Estimated by a model fitted to DFT

## rhombohedral BaTiO3(11-20)/BaZnO2(01-12) interface
surrogate r2SCAN+rVV10 results
work of interfacial separation: 1.89 J/m2

## P4/mmm CuAu(001) on R-3m B13C2(01-15)
surrogate r2SCAN+rVV10 results
work of interfacial separation: 3.46 J/m2

## InAs(100)/CaSe(100) interface
surrogate r2SCAN+rVV10 results
work of interfacial separation: 0.78 J/m2

## AlTi4N3(0001)/BaCu2O2(100) interface
surrogate r2SCAN+rVV10 results
remark: this method failed a lab check: work of separation
work of interfacial separation: 2.24 J/m2